Machine-learning estimates, not calculations

Q: What does ML-estimated r²SCAN+rVV10 give for cubic Ca(111) with a cubic MgAu(111) overlayer?
A: The work of separation is 2.16 J/m².

Task: estimate the ML-estimated r²SCAN+rVV10 result for Fm-3m Cu(100) on Cmcm HfSi2(001).
Answer: work of separation 2.99 J/m²

Q: What does ML-estimated r²SCAN+rVV10 give for cubic Laves phase YRh2(100) with a cubic NbO(100) overlayer?
A: The work of separation is 3.53 J/m².

Task: estimate the ML-estimated r²SCAN+rVV10 result for γ-KNO3(11-20) with a rhombohedral RbErO2(10-14) overlayer.
Answer: work of separation 0.6 J/m²

Task: estimate the ML-estimated r²SCAN+rVV10 result for body-centered cubic Nb(110) with a hexagonal NbSi2(10-10) overlayer.
Answer: work of separation 4.97 J/m²

Q: What does ML-estimated r²SCAN+rVV10 give for Fm-3m VH2(111) on R-3m GaGeTe(0001) (remark: this method failed a lab check: work of separation)?
A: The work of separation is 0.37 J/m².

Task: estimate the ML-estimated r²SCAN+rVV10 result for B1 HoS(100) with a hexagonal TaB2(10-11) overlayer.
Answer: work of separation 1.66 J/m²

Task: estimate the ML-estimated r²SCAN+rVV10 result for orthorhombic Si2N2O(110) with a hexagonal Cd(0001) overlayer (remark: this method failed a lab check: work of separation).
Answer: work of separation 0.95 J/m²

Q: What does ML-estimated r²SCAN+rVV10 give for orthorhombic InS(010) with a cubic HoTl(111) overlayer (remark: this method failed a lab check: work of separation)?
A: The work of separation is 2.21 J/m².

Q: What does ML-estimated r²SCAN+rVV10 give for rhombohedral ZnPdF6(0001) with a monoclinic HfSe3(001) overlayer?
A: The work of separation is 0.36 J/m².

Task: estimate the ML-estimated r²SCAN+rVV10 result for tetragonal NbP(001) with a MgCu2-type YNi2(100) overlayer.
Answer: work of separation 3.6 J/m²

Q: What does ML-estimated r²SCAN+rVV10 give for P42/mnm RuO2(110) on P4/nmm HfSiS(001)?
A: The work of separation is 0.86 J/m².